Machine-learning estimates, not calculations

ML-predicted r²SCAN+rVV10 run on tetragonal Sn(100)/monoclinic MoO₂(100) finished: work of separation = 0.8 J/m²
ML-predicted r²SCAN+rVV10 run on R-3m B(10-11) on R-3m Sb2Te3(0001) finished: work of separation = 1.8 J/m²
ML-predicted r²SCAN+rVV10 run on cubic Fe(111)/tetragonal Ag₂BaGeS₄(100) (remark: this method failed a lab check: work of separation) finished: work of separation = 1.7 J/m²
ML-predicted r²SCAN+rVV10 run on hexagonal HfB₂(0001)/C15 YRh₂(111) finished: work of separation = 5.4 J/m²
ML-predicted r²SCAN+rVV10 run on tetragonal CuInS₂(110)/orthorhombic Pb₂OClF(010) finished: work of separation = 0.5 J/m²
ML-predicted r²SCAN+rVV10 run on bcc Ta(110)/tetragonal TaAs(103) finished: work of separation = 3.8 J/m²
ML-predicted r²SCAN+rVV10 run on Fm-3m Co2FeAl(110) on Fm-3m NaCl(110) (remark: this method failed a lab check: work of separation) finished: work of separation = 0.6 J/m²
ML-predicted r²SCAN+rVV10 run on SiO₂(001) [P4₁2₁2]/monoclinic HfZrO₄(001) [ferroelectric hafnia (100)] finished: work of separation = 3.1 J/m²
ML-predicted r²SCAN+rVV10 run on trigonal Ti₂O(101̄0)/β-Ta₂N(101̄0) finished: work of separation = 4.6 J/m²
ML-predicted r²SCAN+rVV10 run on Pb(001) on HfO2(110) (polar orthorhombic hafnia structure) (remark: this method failed a lab check: a work of adhesion's change between two substrates) finished: work of separation = 0.7 J/m²
ML-predicted r²SCAN+rVV10 run on kesterite Cu₂ZnSnS₄(100)/cubic Ar(100) finished: work of separation = 0.2 J/m²
ML-predicted r²SCAN+rVV10 run on cubic Co₂MnSi(110)/antiperovskite Na₃OCl(110) (remark: this method failed a lab check: work of separation) finished: work of separation = 0.7 J/m²